Estimates, from a fitted model

For each compound: ML-estimated band gap [eV]; ML-estimated formation enthalpy [eV atom⁻¹]; ML-estimated highest phonon frequency [cm-1]
CdEuSiSe4 = 2.42, -1.2, 390
Mg2Pb0.6Si0.4 = 0.31, -0.21, 250
BiK2Cl5 = 3.25, -1.6, 260
Te0.91Se0.09 = 0.45, -0.02, 160
WSe1.76Te0.24 = 1.48, -0.56, 310
ScTaPtPb2Se7 = 0.65, -0.8, 270
HgMn2O5 = 1.44, -1.5, 690
V0.0201Ir0.6499Se2 = 0.69, -0.39, 270
Na4Pd6S11 = 1.32, -0.61, 390
Mg0.93Zn1.522Be0.5Ga0.048O3 (P63mc) = 4.40, -2.4, 750
Ga3AuS6 = 2.41, -0.71, 420
Rb2NaFeBr6 = 1.70, -1.5, 220
Hg0.2Cd0.8H2 = 3.07, 0.18, 1700
F3Mg0.2Mn0.8 = 2.64, -2.9, 640
KTbO2 = 5.42, -3.0, 460
CuS0.5Se0.5O4 = 2.70, -1.1, 1200